Surrogate-model predictions

Task: estimate the ML-predicted DFT-HSE06 result for the H–C complex (H_i–C_O) in rutile tin dioxide (space group P42/mnm).
Answer: binding energy (energy cost of separating the pair) for C_O^- + H_i^+ -> (C_O–H_i)^0 1.15 eV

Task: estimate the surrogate DFT-HSE06 result for the N–Cd complex (N_i–Cd_Ga) in gallium nitride (GaN) (remark: shallow levels aren't counted).
Answer: acceptor level (0/−) above Ev 2.66 eV

Task: estimate the ML-predicted DFT-HSE06 result for the vacancy–C complex (V_O–C_O) in magnesium oxide (MgO).
Answer: binding energy (energy cost of separating the pair) for n-type limit, EF = Ec 0.31 eV

Task: estimate the surrogate DFT-HSE06 result for the Y–P complex (Y_Hf–P_O) in HZO (HfZrO4) (space group Pc) (an ordered alloy) (remark: shallow levels aren't counted).
Answer: transition level (4+/2+) above Ev 2.24 eV

Q: What does ML-predicted DFT-HSE06 give for Sc diffusing interstitially in corundum alumina (q=+1)?
A: The migration barrier is 2.56 eV.

Task: estimate the surrogate DFT-HSE06 result for the vacancy–Cl complex (V_Ga–Cl_Sb) in gallium antimonide (GaSb) (remark: shallow levels aren't counted).
Answer: acceptor level (0/−) above Ev 0.18 eV

Q: What does surrogate DFT-r2SCAN give for In diffusing interstitially in monoclinic hafnium oxide (q=+3)?
A: The migration barrier is 2.35 eV.

Q: What does ML-predicted DFT-r2SCAN give for C migration by the vacancy mechanism in ZrO2 (space group P21/c) (monoclinic, on O's site, paired with a vacancy of O, charge -2)?
A: The migration barrier is 2.97 eV.

Task: estimate the ML-estimated DFT-HSE06 result for Hf diffusing interstitially in 4H-silicon carbide (q=+1).
Answer: migration barrier 2.23 eV

Q: What does surrogate DFT-HSE06 give for the Sb–Ag complex (Sb_Si–Ag_Si) in silicon (Si) (remark: shallow levels aren't counted)?
A: The donor level (+/0) above Ev is 0.35 eV.

Task: estimate the estimated DFT-HSE06 result for the Si–Ga complex (Si_B–Ga_B) in hexagonal boron nitride.
Answer: binding energy (energy cost of separating the pair) for n-type limit, EF = Ec 0.15 eV

Q: What does surrogate DFT-HSE06 give for Na on Si's site next to S on N's site in beta-Si3N4 (space group P63/m) (remark: shallow levels aren't counted)?
A: The acceptor level (0/−) above Ev is 1.88 eV.

Task: estimate the ML-predicted DFT-HSE06 result for the K–vacancy complex (K_i–V_O) in alpha-quartz silica.
Answer: binding energy (energy cost of separating the pair) for EF = Ev + Eg/2 0.15 eV

Q: What does estimated DFT-HSE06 give for Cu on Zn's site next to interstitial Fe in zinc-blende ZnSe (space group F-43m) (remark: shallow levels aren't counted)?
A: The acceptor level (0/−) above Ev is 2.1 eV.

Task: estimate the surrogate DFT-HSE06 result for the Fe–As complex (Fe_Al–As_Al) in aluminum arsenide (AlAs).
Answer: binding energy (energy cost of separating the pair) for neutral defects 0.65 eV

Q: What does ML-estimated DFT-HSE06 give for the C–Si complex (C_i–Si_C) in diamond (carbon)?
A: The binding energy (energy cost of separating the pair) for neutral defects is 1.21 eV.